Surrogate-model predictions for known or invented materials (not simulated directly):

ordered In$_{0.5}$Ga$_{0.5}$As$_{0.5}$P$_{0.5}$(010) (P$\bar{1}$) (from the bulk band edges) was studied in ML-HSE06, where its ionization energy equals 5.33 eV.
Ba4YBi3O12 (C2/m) was studied in ML-r²SCAN, where its predicted band gap equals 0.38 eV.
Within an ML model of the study of a defect (r2SCAN, against HSE06's band edges), Ag$_{\mathrm{Zn}}$ in CaZn$_3$O$_4$ (Pmn2$_1$) (remark: further charges may be stable) is found to have a defect's formation energy in mid-gap, under the growth that favours it of 1.70 eV.
Within ML-r²SCAN, the (2-10) surface of Mg8BeCd3Te12 (P-1) is found to have an ionization energy of 5.90 eV.
Within ML-r2SCAN+U, Ag$_2$NiO$_2$(130) (Cmc2$_1$) is found to have an ionization energy of 5.26 eV.
Within ML-r²SCAN, the crystalline Ti$_3$YN$_4$/amorphous HfO$_2$ interface, with 2 interfacial O atoms per nm² (remark: a learned potential made the glass) is found to have a unrelaxed work of separation of 3.41 J/m².
Cl on Se's site in KTlSiSe3 (C2/m) (in the growth that favours it most) was studied in ML-r2SCAN+rVV10 with HSE06 band edges (remark: further charges may be stable), where its formation energy with Fermi level in mid gap equals 0.91 eV.
Within ML-HSE06, the (101) surface of Nd2Ta2O7Cl2 (C2/m) (from the bulk band edges) (remark: 4f levels left out) is found to have an ionization energy of 7.95 eV.
C$_{\mathrm{O}}$ in Zn$_3$BeO$_4$ (Pmn2$_1$) was studied in ML-r2SCAN with HSE06 band edges (remark: further charges may be stable), where its transition level above valence band (+1/0) equals 1.68 eV.
Within ML-r2SCAN+rVV10, Sn(101)/monolayer PdS$_2$ is found to have a unrelaxed work of separation of 0.43 J/m².
amorphous 81.7HfO$_2$·10.7Lu$_2$O$_3$·7.7La$_2$O$_3$ was studied in ML-r2SCAN+rVV10 (remark: a learned potential made the glass), where its formation energy equals -3.77 eV/atom.
C9H8O4S (P-1) was studied in ML-HSE06, where its predicted band gap equals 3.78 eV.
Within ML-r²SCAN, CaIn$_2$O$_4$ (Cccm) is found to have an electronic permittivity by r2SCAN of 4.11.
Within ML-r2SCAN+rVV10 with HSE06 band edges, cubic ZrRu(110)/orthorhombic Ag2BaSnSe4(001) (remark: this method failed a lab check) is found to have an electron barrier of 0.69 eV.
Within ML-r2SCAN+rVV10, ordered BaSe$_{0.2}$Te$_{0.8}$(130) (I4) is found to have an ionization energy of 4.50 eV.
Within ML-r²SCAN, v$_{\mathrm{Nb}}$[0] in Nb$_2$Co (C2/m) (Nb-rich conditions) is found to have a formation energy of 2.78 eV.
Within ML-r2SCAN+rVV10, amorphous 48.7B$_2$O$_3$·24.8Ga$_2$O$_3$·23SiO$_2$·3.5P$_2$O$_5$ (remark: a learned potential made the glass) is found to have a Young's modulus of 45.6 GPa.
Within ML-r2SCAN with HSE06 band edges, Hf$_5$Si$_3$ in contact with AlGaN$_2$(0001) (remark: this method failed a lab check) is found to have an electron barrier of 0.71 eV.
Within ML-DD-RSH-CAM, F vacancy in Mg5(BSe3)3F (Pnma) (remark: further charges may be stable) is found to have a transition level above valence band (0/-1) of 3.32 eV.
Within ML-r2SCAN+rVV10, BaLa$_2$Ga$_2$ (Cmc2$_1$) is found to have a plasma frequency of 1.74 eV.
amorphous Si55B26Ca11Y8 oxynitride with 55% N was studied in ML-r²SCAN (remark: a learned potential made the glass), where its static dielectric constant equals 8.3.
Se vacancy in BaSiB2Se6 (P1) was studied in ML-r2SCAN with HSE06 band edges (remark: further charges may be stable), where its transition level above valence band (0/-1) equals 2.06 eV.
Ta$_2$Ag$_2$Al$_2$C (R$\bar{3}$m) was studied in ML-r²SCAN, where its predicted band gap equals 0.00 eV.
Within ML-HSE06 + spin-orbit coupling, the AlAs$_{0.75}$Sb$_{0.25}$–GaAs heterointerface, (110) orientation, at the in-plane lattice constant of In$_{0.0625}$Ga$_{0.9375}$As (remark: this method failed a lab check) is found to have an electron barrier from the first layer into the second of -0.01 eV.
Within ML-HSE06 + spin-orbit coupling, the GaSb–Hg$_{0.625}$Zn$_{0.375}$S$_{0.75}$Te$_{0.25}$ heterointerface, (001) orientation, at the in-plane lattice constant of GaSb (remark: this method failed a lab check) is found to have a hole barrier from the first layer into the second of 0.76 eV.
the amorphous Al$_{0.8}$Ge$_{0.2}$O$_{1.16}$N$_{0.29}$/monolayer MoSe$_2$ insulator-semiconductor interface was studied in ML-r2SCAN with hybrid band edges (remark: a learned potential made the glass; this method failed a lab check), where its electron barrier equals 1.11 eV.
I4/mmm In(110) on Fm-3m LiH(100) was studied in ML-r2SCAN+rVV10 (remark: this method failed a lab check), where its work of separation equals 0.34 J/m².
Within ML-r²SCAN, ordered Ta$_{1.5}$Nb$_{1.5}$Al$_{0.5}$In$_{0.5}$N (Cmmm) is found to have a mean linear thermal expansion at 300 K of 6.5 ppm/K.
a stack of two CdPb$_2$O$_2$Cl$_2$ monolayers was studied in ML-r2SCAN+rVV10 (remark: this method failed a lab check), where its work of separation equals 0.358 J/m².
Within ML-r²SCAN, BaPt2Sn2 (P21/m) is found to have a plasma frequency of 4.05 eV.
CsBa2Tl4F13 (C2/c) was studied in ML-HSE06, where its predicted band gap equals 3.78 eV.
Nb$_3$Se$_4$ (C2/m) was studied in ML-r²SCAN, where its plasma frequency equals 1.82 eV.